Surrogate-model predictions

Heusler Co2FeSi(111)/tetragonal BaHI(001); surrogate r2SCAN+rVV10 (remark: this method failed a lab check: work of separation); work of separation 0.5 J/m²